Surrogate-model predictions

Calculations on Cl on O's site next to F on O's site in rhombohedral LaAlO3 (R-3c) with estimated DFT-HSE06 (remark: shallow levels aren't counted) yield an E(2+/0) - E_VBM of 5.28 eV.